Values estimated by a neural network.

| formula | symmetry | theory | remark | result |
|---|---|---|---|---|
| monoclinic V2Nb3C4 (3 1 -2) | C2/m | ML-r2SCAN | - | specific surface energy 1.9 J m⁻² |
| Rh2Sn on AlN(000-1) | - | ML-r²SCAN with HSE06 band edges | this method failed a lab check | φ_Bn 3.6 eV |
| orthorhombic PtIr4 | Pbam | ML-r2SCAN | - | unscreened plasma frequency 7.9 eV |
| tetragonal SrZn3Si (1 1 2) | I-4m2 | ML-r2SCAN | - | workfunction 3.7 eV |
| rock-salt titanium monoxide (1 0 0) | - | an ML model of the study of adsorption in HSE06 (starting from r²SCAN's structures) | - | E_ad of H using HSE06 -0.3 eV |
| monoclinic AgBi3Te5 | C2/m | ML-r²SCAN+rVV10 | - | incompressibility 36 GPa |
| Al0.53Hf0.21Si0.13Zr0.13O1.735 glass | - | ML-r²SCAN+rVV10 | a learned potential made the glass | Young's modulus 137 GPa |
| YLuGaAlO6 | P-1 | ML-HSE06 | - | ion-clamped dielectric constant 3.8 |
| a-SiO2/(Bi,Ga)O_x/a-HfO2 (Bi:Ga = 75:25 in the interlayer) | - | ML-r2SCAN | a learned potential made the glass; this method failed a lab check; the HfO2 is largely crystalline | ΔV_th -0.57 V |
| single-layer ZrS2/Sb (0001) interface | - | ML-r²SCAN+rVV10 | - | work of adhesion W_adh for rigid separation 0.3 J m⁻² |
| Pnma CaZrO3(001) on P21/c LaVO4(010) | - | ML-r²SCAN+rVV10 | this method failed a lab check | interfacial work of separation 1.4 J m⁻² |
| La6In3Ag | Amm2 | ML-r2SCAN | - | predicted E_gap 0.0 eV |